ML estimates for known or invented materials.

Q: What does ML-r2SCAN meta-GGA give for monoclinic Zn₃O₂F₂ [P2₁/c]?
A: The r2SCAN band gap before spin-orbit correction is 2.0 eV.

Task: estimate the ML-r2SCAN meta-GGA result for cubic PtPdY₆ [Pm3̄].
Answer: reflectance at a wavelength of 550 nm 59 %

Task: estimate the ML-r²SCAN + spin-orbit coupling result for monoclinic Rb₂B₂Se₇ [C2/c].
Answer: k-linear spin-splitting coefficient of the valence band 0.000 eV Å

Q: What does ML-r2SCAN meta-GGA give for hexagonal Zn₆Cu₂Ge₃ [P6̄2m]?
A: The minimum unscreened plasma energy over polarizations is 4.4 eV.

Task: estimate the ML-r2SCAN meta-GGA result for tetragonal Ca₈O [I4/mmm].
Answer: Young's modulus 29 GPa

Q: What does ML-r2SCAN meta-GGA give for Y5PdAl4 [P4/mmm]?
A: The CIE L* is 81.

Task: estimate the ML-r²SCAN+rVV10 result for monoclinic Bi₂WO₁₀Se₂ [C2/c].
Answer: estimated bandgap volume deformation potential αV 2.8 eV

Q: What does ML-r2SCAN meta-GGA give for Sr5Al5Ge [P-6m2]?
A: The Young's modulus is 58 GPa.

Q: What does ML-r²SCAN with HSE06 band edges give for CrP2 on H-terminated diamond(001) (remark: this method failed a lab check)?
A: The φBp is 0.3 eV.

Q: What does ML-r²SCAN+rVV10 give for a film of Rh(001) on ZrSi(210)?
A: The equilibrium interface separation deq is 1.5 Å.

Task: estimate the ML-r2SCAN meta-GGA result for hexagonal Zn₄PdMn [P6/mmm].
Answer: Young's modulus 124 GPa

Task: estimate the ML-r2SCAN meta-GGA result for tetragonal Mg₆ZrY [P4/mmm].
Answer: C33 69 GPa